compound  symmetry  system  method  remark  result
Fm-3m TaN(100) on Pn-3m Ag2O(110)  -  -  ML-r2SCAN+rVV10 with HSE06 band edges  this method failed a lab check  Schottky barrier height for electrons 0.2 eV
hexagonal BaCuAlSi$_{2}$S$_{7}$  No. 169  -  ML-r2SCANh  -  enthalpy of formation -1.2 eV atom⁻¹
Mo(100) on a LaOF(001) substrate  -  -  ML-r2SCAN+rVV10 with HSE06 band edges  this method failed a lab check  Schottky barrier height for electrons 2.6 eV
tetragonal Nd$_{2}$NiO$_{4}$  No. 139  -  ML-r2SCAN+U  -  electron effective mass 0.5 mₑ
orthorhombic NaSi$_{2}$N$_{3}$  No. 36  vacant nitrogen site (VN)  ML-HSE06  further charges may be stable  (-1/0) defect level above the top of the valence band 4.1 eV
La$_{2}$O$_{3}$-doped ZrO$_{2}$ glass (7.5 mol% La$_{2}$O$_{3}$)  -  -  ML-r2SCAN  a learned potential made the glass  static dielectric constant ε$_{0}$ 24
trigonal V$_{2}$PtSe$_{6}$  No. 156  -  ML-r2SCAN+rVV10  without LO-TO splitting  maximum zone-center phonon frequency (no LO-TO splitting) 339 cm^-1
Nb$_{2}$O$_{5}$/Ga$_{2}$O$_{3}$-doped In$_{2}$O$_{3}$ glass (11 mol% Nb$_{2}$O$_{5}$ and 8 mol% Ga$_{2}$O$_{3}$)  -  -  ML-r2SCAN+rVV10  a learned potential made the glass  tensile modulus 106 GPa